Estimated by a model fitted to DFT

{"compound": "film of rock-salt MgO (100) on anti-Ruddlesden–Popper Ca4Bi2O (001)", "method": "surrogate r2SCAN+rVV10", "work of separation W_sep [J m-2]": 0.47}
{"compound": "Fm-3m Pt(110) on Pm-3m NbO(100)", "method": "surrogate r2SCAN+rVV10", "work of separation W_sep [J m-2]": 4.89}